Estimates for ideal, clean interfaces

ML-estimated r2SCAN+rVV10 gives a hexagonal Nb₅N₆ (10-10)/cubic HfC (100) junction an interfacial work of separation of 2.5 J m-2.